A fitted model's guesses (not simulated directly)

compound  symmetry  system  method  remark  result
single-layer ZrS₃ in contact with Mo (111)  -  -  ML-r2SCAN+rVV10  -  work per unit area to rigidly separate the interface 5.17 J m⁻²
AgTaO₃–K₀.₅Na₀.₅NbO₃ heterointerface, (001) orientation, at the in-plane lattice constant of SrTiO₃  -  -  an ML model of a dielectric-dependent hybrid+SOC  this method failed a lab check  conduction band discontinuity ΔE_c (positive if higher in the second layer) -0.73 eV
AlGaP (Al content 37.5%)–AlP heterointerface, (001) orientation, at the in-plane lattice constant of GaAs  -  -  ML-HSE06+SOC  this method failed a lab check  valence band discontinuity ΔE_v (positive if higher in the first layer) 0.39 eV
PdSn3 on In2AsP(001)  -  -  ML-r2SCAN with HSE06 band edges  this method failed a lab check  n-type Schottky barrier height 0.00 eV
GaAsSb (Sb content 81.25%)–AlGaAs (Al content 75%) heterointerface, (001) orientation, at the in-plane lattice constant of GaAs  -  -  ML-HSE06+SOC  this method failed a lab check  conduction band discontinuity ΔE_c (positive if higher in the second layer) 0.03 eV
hexagonal Sc₃Mn₇SiB₁₉  P6/mmm  -  ML-r2SCAN, quasi-harmonic to first order  -  r²SCAN orientation-averaged coefficient of linear thermal expansion at room temperature 6.8 ×10⁻⁶ K⁻¹
P63/mmc MnTe(0001) on P63mc ZnO(0001)A  -  -  ML-r2SCAN+rVV10 with HSE06 band edges  -  valence band discontinuity ΔE_v (positive if higher in the film) 2.54 eV
Fd-3m C(100) on P21/c MoO2(10-1)  -  -  ML-r2SCAN+rVV10  this method failed a lab check  ideal work of separation (W_sep) 3.41 J m⁻²
rhombohedral lutetium aluminum oxide LuAlO₃  R-3  native Al interstitial, defect formation energy minimized over growth conditions  ML-r2SCAN with HSE06 band edges  further charges may be stable  formation energy (E_F = E_g/2) 0.60 eV
orthorhombic V-Mo-Ru compound V₄MoRu₃  Pmmm  (120) slab  ML-r²SCAN  -  γ_surf 2.97 J m⁻²
monoclinic francium copper chloride FrCuCl₃  C2/c  -  ML-HSE06  -  estimated electronic band gap 2.65 eV
film of TiPdGe on InP (001)  -  -  ML-r2SCAN with HSE06 band edges  this method failed a lab check  n-type Schottky barrier height 0.34 eV